These calculated values have been blurred a little, so none is exact

| Crystal | System | Functional | Energy lowering upon pairing, C_O(+4) + Y_Hf(-1) → C_O–Y_Hf(+3) [eV] |
|---|---|---|---|
| monoclinic HfO2 | substitutional Y on the Hf sublattice beside C on the O site | approximate HSE06 | 0.79 |